{"compound": "amorphous 22.7B2O3-42.9GeO2-34.4SiO2 (mol%)", "method": "ML-r2SCAN+rVV10", "remark": "a learned potential made the glass", "mean coordination of the cations": 3.62}